Machine-learning estimates, not calculations

According to ML-hybrid DFT (HSE06), the carbon-iron pair (C_O–Fe_i) in monoclinic hafnium dioxide (P2_1/c) has a binding energy (positive if they attract) (C_O(-1) + Fe_i(+1) → C_O–Fe_i(0)) of 2.07 eV. According to ML-estimated hybrid DFT (HSE06), the calcium-nitrogen pair (Ca_C–N_C) in 4H-carborundum has a binding energy (positive if they attract) (between neutral defects) of 2.58 eV. According to estimated hybrid DFT (HSE06), the potassium-selenium pair (K_Zr–Se_O) in baddeleyite (zirconium oxide) has a binding energy (positive if they attract) (K_Zr(+1) + Se_O(+2) → K_Zr–Se_O(+3)) of 2.52 eV. At the ML-hybrid DFT (HSE06) level, the zirconium-beryllium pair (Zr_Al–Be_i) in alpha-aluminium oxide (R-3c) shows a binding energy (positive if they attract) (Fermi level at mid-gap) of -0.75 eV.